Values estimated by a neural network for real and hypothetical materials:

CaSnO3–KTaxNb1−xO3 (x = 0.5) heterointerface, (001) orientation, at the in-plane lattice constant of Sr0.5Pb0.5HfO3 | an ML model of a dielectric-dependent hybrid + spin-orbit coupling (remark: this method failed a lab check) | CBM of KTa0.5Nb0.5O3 relative to CaSnO3: -0.53 eV
PbZrxGe1−xO3 (x = 0.75)–SrZrO3 heterointerface, (001) orientation, at the in-plane lattice constant of CaZrO3 | an ML model of a dielectric-dependent hybrid + spin-orbit coupling (remark: this method failed a lab check) | CBM of SrZrO3 relative to PbZr0.75Ge0.25O3: 1.46 eV
BaTiO3–Sr0.5Pb0.5Hf0.75Ti0.25O3 heterointerface, (001) orientation, at the in-plane lattice constant of Ba0.5Ca0.5ZrO3 | an ML model of a dielectric-dependent hybrid + spin-orbit coupling (remark: this method failed a lab check) | CBM of Sr0.5Pb0.5Hf0.75Ti0.25O3 relative to BaTiO3: 0.98 eV
PbHf0.25Sn0.75O3/NaTaO3 on BaHf0.25Ti0.75O3(001) | an ML model of a dielectric-dependent hybrid + spin-orbit coupling (remark: this method failed a lab check) | CBM of NaTaO3 relative to PbHf0.25Sn0.75O3: 0.00 eV
β-Al0.5In0.25Ga1.25O3/β-Al1.5In0.5O3 on β-Al0.5In0.5GaO3(001) | an ML model of a dielectric-dependent hybrid + spin-orbit coupling (remark: this method failed a lab check) | CBM of β-Al1.5In0.5O3 relative to β-Al0.5In0.25Ga1.25O3: 0.61 eV
LaGaO3–La0.5Bi0.5Al0.25Sc0.75O3 heterointerface, (001) orientation, at the in-plane lattice constant of LaInO3 | an ML model of a dielectric-dependent hybrid + spin-orbit coupling (remark: this method failed a lab check) | CBM of La0.5Bi0.5Al0.25Sc0.75O3 relative to LaGaO3: -0.68 eV
β-Al2O3–β-(AlxGa1−x)2O3 (x = 0.25) heterointerface, (001) orientation, at the in-plane lattice constant of β-AlGaO3 | an ML model of a dielectric-dependent hybrid + spin-orbit coupling (remark: this method failed a lab check) | CBM of β-Al0.5Ga1.5O3 relative to β-Al2O3: -1.50 eV
PbTiO3–CaGeO3 heterointerface, (001) orientation, at the in-plane lattice constant of LaAlO3 | an ML model of a dielectric-dependent hybrid + spin-orbit coupling (remark: this method failed a lab check) | CBM of CaGeO3 relative to PbTiO3: 0.28 eV
β-Al1.5Ga0.5O3/β-Al0.75Ga1.25O3 on β-Al1.25Ga0.75O3(−201) | an ML model of a dielectric-dependent hybrid + spin-orbit coupling (remark: this method failed a lab check) | CBM of β-Al0.75Ga1.25O3 relative to β-Al1.5Ga0.5O3: -0.68 eV
AgNbO3–LaScO3 heterointerface, (001) orientation, at the in-plane lattice constant of CaHfO3 | an ML model of a dielectric-dependent hybrid + spin-orbit coupling (remark: this method failed a lab check) | CBM of LaScO3 relative to AgNbO3: 3.19 eV
KTaxNb1−xO3 (x = 0.25)–LaAlxY1−xO3 (x = 0.5) heterointerface, (001) orientation, at the in-plane lattice constant of Ba0.5Pb0.5ZrO3 | an ML model of a dielectric-dependent hybrid + spin-orbit coupling (remark: this method failed a lab check) | CBM of LaAl0.5Y0.5O3 relative to KTa0.25Nb0.75O3: 3.33 eV
BaZrxSn1−xO3 (x = 0.75)–SrZrxTi1−xO3 (x = 0.25) heterointerface, (001) orientation, at the in-plane lattice constant of GdScO3 | an ML model of a dielectric-dependent hybrid + spin-orbit coupling (remark: this method failed a lab check) | CBM of SrZr0.25Ti0.75O3 relative to BaZr0.75Sn0.25O3: -1.63 eV
PbHfxTi1−xO3 (x = 0.75)–SrHfO3 heterointerface, (001) orientation, at the in-plane lattice constant of LSAT | an ML model of a dielectric-dependent hybrid + spin-orbit coupling (remark: this method failed a lab check) | CBM of SrHfO3 relative to PbHf0.75Ti0.25O3: 1.95 eV
β-AlGaO3/β-Al1.5In0.5O3 on β-Ga2O3(001) | an ML model of a dielectric-dependent hybrid + spin-orbit coupling (remark: this method failed a lab check) | CBM of β-Al1.5In0.5O3 relative to β-AlGaO3: -0.08 eV
SrxPb1−xTiO3 (x = 0.5)–NaNbO3 heterointerface, (001) orientation, at the in-plane lattice constant of NdGaO3 | an ML model of a dielectric-dependent hybrid + spin-orbit coupling (remark: this method failed a lab check) | CBM of NaNbO3 relative to Sr0.5Pb0.5TiO3: -0.32 eV
La0.5Y0.5Al0.75In0.25O3–LaAlxSc1−xO3 (x = 0.25) heterointerface, (001) orientation, at the in-plane lattice constant of LaScO3 | an ML model of a dielectric-dependent hybrid + spin-orbit coupling (remark: this method failed a lab check) | CBM of LaAl0.25Sc0.75O3 relative to La0.5Y0.5Al0.75In0.25O3: -0.08 eV